To the reader: each result here is what a machine-learned model estimates the named functional would give, not a calculation or measurement. Some random noise has been added.

Next is one N atom in an interstitial position bound to the Sb2V complex in Si (Fd-3m), where ML-predicted HSE06 puts the capture energy (drop in energy on adding one neutral interstitial to the neutral cluster) at 2.92 eV.
The ML-predicted HSE06 prediction for the defect-pair binding energy (all species neutral, positive for attraction) of the 1NN complex of an interstitial Fe atom with substitutional Bi on the Si site in silicon is 0.1 eV.
ML-predicted HSE06 predicts the pair binding strength (energy by which the neutral pair lies below its separate neutral constituents) for a single Zr atom replacing Si directly beside the Al-on-Ge substitution in SiGe (F-43m) to be 0.2 eV.
With the ML-predicted HSE06 functional, the association energy (energy released on pairing, with all species neutral) for the nearest-neighbour pair of the Mg_Ge substitutional defect and Sc at an interstitial site in SiGe (F-43m) works out to 2.28 eV.
The ML-predicted HSE06 data give the neutral-pair binding energy for a single Cu atom replacing Si in the first coordination shell of the Cr interstitial in SiGe, ordered as zinc blende (the real alloy is random) as about 1.9 eV.
Note on Sb at a site normally held by Ge in the first coordination shell of interstitial vanadium in SiGe, ordered as zinc blende (the real alloy is random): binding energy (separated minus paired, all defects neutral) with ML-predicted HSE06 is 0.22 eV.
The ML-predicted HSE06 prediction for the defect-defect binding energy of SiGe (F-43m) with Mn on the Si sublattice sitting right next to a single Zr atom replacing Si (remark: all defects neutral) is 0.4 eV.
